Surrogate-model predictions

{"formula": "monoclinic ZrO₂(111̄)/rock-salt CdO(100) stack", "xc": "ML-predicted r2SCAN+rVV10", "work of separation [J/m²]": 1.13}
{"formula": "Ir(111) on TiC(001) (rock salt structure)", "xc": "ML-predicted r2SCAN+rVV10", "remark": "this method has passed no lab check, and failed one on pairs that react", "work of separation [J/m²]": 3.47}
{"formula": "cubic LaRh₂(111)/cubic MgAu(111) stack", "xc": "ML-predicted r2SCAN+rVV10", "work of separation [J/m²]": 2.16}
{"formula": "hexagonal Nb₂AlC(0001)/orthorhombic Si₂N₂O(100) stack", "xc": "ML-predicted r2SCAN+rVV10", "remark": "this method failed a lab check: work of separation", "work of separation [J/m²]": 3.51}